Task: estimate the ML-r2SCAN with HSE06's shift result for amorphous Ta25Sb33Se42 (remark: a learned potential made the glass; this method failed a lab check).
Answer: predicted optical band gap (Tauc) 1.35 eV

Q: What does ML-r2SCAN with HSE06's shift give for melt-quenched amorphous Ge₂₄Se₅₉Te₁₇ (remark: a learned potential made the glass; this method failed a lab check)?
A: The predicted optical band gap (Tauc) is 1.37 eV.